## Ga-doped W at 500 K
ML-DFT-r2SCAN results
grain boundary segregation free energy: -1.0 eV

## N-doped Mo at 600 K
ML-DFT-r2SCAN results
grain boundary segregation free energy: -2.1 eV

## Hf-doped Ti at 400 K
ML-DFT-r2SCAN results
grain boundary segregation free energy: -0.1 eV

## Cl-doped Ag at 600 K
ML-DFT-r2SCAN results
grain boundary segregation free energy: -0.5 eV

## Hg-doped Al at 700 K
ML-DFT-r2SCAN results
grain boundary segregation free energy: -0.4 eV

## Y in hcp Co at 450 K
ML-DFT-r2SCAN results
grain boundary segregation free energy: -1.4 eV

## B-doped Ni at 600 K
ML-DFT-r2SCAN results
grain boundary segregation free energy: -1.6 eV

## Ti in Ta at 400 K
ML-DFT-r2SCAN results
grain boundary segregation free energy: -0.4 eV

## O-doped Ni at 850 K
ML-DFT-r2SCAN results
grain boundary segregation free energy: -1.3 eV

## Zr in Au at 750 K
ML-DFT-r2SCAN results
grain boundary segregation free energy: -0.2 eV

## Ir-doped Al at 850 K
ML-DFT-r2SCAN results
grain boundary segregation free energy: -0.6 eV

## Zn-doped Ni at 850 K
ML-DFT-r2SCAN results
grain boundary segregation free energy: -0.2 eV

## V in an hcp Co matrix (T = 550 K)
ML-DFT-r2SCAN results
grain boundary segregation free energy: -0.2 eV

## Ni-doped Rh at 900 K
ML-DFT-r2SCAN results
grain boundary segregation free energy: -0.2 eV

## Pd in Ti at 550 K
ML-DFT-r2SCAN results
grain boundary segregation free energy: -0.3 eV

## Hf-doped Ti at 900 K
ML-DFT-r2SCAN results
grain boundary segregation free energy: -0.1 eV